These calculated values have been blurred a little, so none is exact

approximate DFT-HSE06 predicts that the H$_{i}$–Fe$_{Ga}$ center in β-gallium sesquioxide has a (+2/+1) double donor level above the valence band of 0.36 eV.
approximate DFT-HSE06 predicts that the Y$_{Ca}$–La$_{Ca}$ center in calcium difluoride (CaF$_{2}$) (No. 225) (remark: the host may rearrange around La_Ca–Y_Ca(0)) has a (+1/0) donor level above the valence band of 7.53 eV.
approximate DFT-HSE06 gives the V$_{O}$–Ge$_{La}$ center in A-type lanthanum sesquioxide a (+1/-1) transition level above the valence band of 3.78 eV.
approximate DFT-HSE06 predicts that C on Al's site next to Ga on Al's site in α-Al2O3 (R-3c) (remark: C_Al–Ga_Al(-4) has rearranged away from the named sites; the host may rearrange around C_Al–Ga_Al(-4); C_Al–Ga_Al(-4) may not be converged; C_Al–Ga_Al(-5) can rearrange into a lower defect; C_Al–Ga_Al(-5) has rearranged away from the named sites; the host may rearrange around C_Al–Ga_Al(-5); some electrons of C_Al–Ga_Al(-5) may be the host's own; C_Al–Ga_Al(-5) may not be converged) has a (-4/-5) transition level above the valence band of 7.88 eV.
approximate DFT-HSE06 gives La on Zr's site next to Sc on Hf's site in HfZrO4 (Pc) (an ordered alloy) (remark: the host may rearrange around La_Zr–Sc_Hf(+2); the host may rearrange around La_Zr–Sc_Hf(+1)) a (+2/+1) double donor level above the valence band of 0.18 eV.
approximate DFT-HSE06 predicts that the V$_{O}$–N$_{O}$ center in disilicon dinitride oxide (Si$_{2}$N$_{2}$O) (No. 36) has an acceptor ionization energy (0/-1) of 2.51 eV.
approximate DFT-HSE06 gives the V$_{Ga}$–Sc$_{Ga}$ center in wurtzite gallium mononitride (No. 186) (remark: Sc_Ga–v_Ga can rearrange into a lower defect) a (-2/-3) triple acceptor level above the valence band of 1.75 eV.
approximate DFT-HSE06 gives the N$_{O}$–Al$_{Ga}$ center in indium gallium zinc oxide (InGaZnO$_{4}$) (No. 10) (chemically ordered alloy) an acceptor ionization energy (0/-1) of 1.56 eV.
approximate DFT-HSE06 predicts that the N$_{S}$–Cl$_{S}$ center in tungstenite (tungsten(IV) sulfide) (No. 194) (remark: at or just beyond a band edge in HSE06) has an acceptor ionization energy (0/-1) of 1.52 eV.
approximate DFT-HSE06 predicts that the N$_{B}$–C$_{B}$ center in h-boron nitride has an acceptor ionization energy (0/-1) of 4.44 eV.
approximate DFT-HSE06 gives the N$_{i}$–Hf$_{Al}$ center in 2H-aluminium nitride a (0/-2) transition level above the valence band of 4.62 eV.
approximate DFT-HSE06 gives a H$_{i}$ center in cubic boron monoarsenide a (+1/0) donor level above the valence band of 0.6 eV.
approximate DFT-HSE06 gives the Sn$_{Hf}$–C$_{O}$ center in monoclinic hafnium(IV) oxide (remark: some electrons of C_O–Sn_Hf(-4) may be the host's own) a (-2/-4) transition level above the valence band of 5.79 eV.
approximate DFT-HSE06 gives As on Ga's site next to Ga on As's site in zinc-blende GaAs (F-43m) a (+1/0) donor level above the valence band of -0.27 eV.
approximate DFT-HSE06 gives the V$_{O}$–Zr$_{Y}$ center in cubic yttrium sesquioxide a (+2/+1) double donor level above the valence band of 3.74 eV.
approximate DFT-HSE06 gives the V$_{O}$–N$_{O}$ center in α-quartz silicon(IV) oxide (remark: N_O–v_O(+2) has rearranged away from the named sites; N_O–v_O(+1) has rearranged away from the named sites) a (+2/+1) double donor level above the valence band of 0.46 eV.
approximate DFT-HSE06 gives the Al$_{Zn}$–Ag$_{Zn}$ center in wurtzite zinc monoxide a (+1/0) donor level above the valence band of 0.77 eV.
approximate DFT-HSE06 predicts that a V$_{O}$ center in wurtzite beryllium monoxide has a (+1/0) donor level above the valence band of 3.97 eV.
approximate DFT-HSE06 gives the H$_{i}$–Cl$_{O}$ center in cuprite red copper oxide an acceptor ionization energy (0/-1) of 1.64 eV.
approximate DFT-HSE06 gives the Ti$_{Zr}$–N$_{O}$ center in monoclinic zirconium(IV) oxide (No. 14) a (+3/+2) triple donor level above the valence band of 2.49 eV.
approximate DFT-HSE06 gives a H$_{i}$ center in ZB indium monophosphide a (+1/-1) transition level above the valence band of 1.1 eV.
approximate DFT-HSE06 gives a V$_{Si}$ center in zircon-type ZrSiO$_{4}$ (remark: v_Si(0) can rearrange into a lower defect; the host may rearrange around v_Si(0); the host may rearrange around v_Si(-1); v_Si can rearrange into a lower defect) an acceptor ionization energy (0/-1) of 2.67 eV.
approximate DFT-HSE06 predicts that the O$_{i}$–B$_{C}$ center in 4H-carborundum (No. 186) has a (+1/-1) transition level above the valence band of 1.79 eV.
approximate DFT-HSE06 gives Hf vacancy in HfSiO4 (I41/amd) (remark: the host may rearrange around v_Hf(+1)) a (+1/0) donor level above the valence band of 1.07 eV.